Estimates, from a fitted model

# ML-estimated Debye characteristic temperature [K]
Ca0.2Na0.8Fe2As2, 253
BaSi2Pt2, 251
Cl2Rh3Se2 (space group C2/m), 228
TbO3, 349
Ba0.46Sn0.46Mn4Sb12.04, 240
NbSc2O6, 610
Lu0.92Sc0.08MnSi, 341
K2Ba4Sb2As3, 178
B13Eu, 927
Tl2Ir3, 208
YbInNi, 224
In0.2Cu0.564Ni0.036Sn0.2 (space group P63/mmc), 253
KAu2As2, 180
Sc5Ta2O12, 545
YNi2Ge2, 349
Sr2CuTe0.43W0.57O6, 389
Ti0.79Ta0.21, 222
GdNi2.9Fe0.1, 302
CuIn0.44Ga0.56F1.88Se0.12, 258
RbEuSeO (space group P4/nmm), 204
Sr1.93Ca0.07NiWO6, 423
Zn2GdCrO6, 386
Zn0.6Ru0.4, 367
TiNiP, 518
BaAl9Ni2, 429
AlHg2, 125
Gd5AgO8, 354
Cs0.2Rb0.8, 51.3
Al5GaSb3As3, 323
CGa4N3O, 551
EuPd2Sn, 179
Ti5Bi3, 203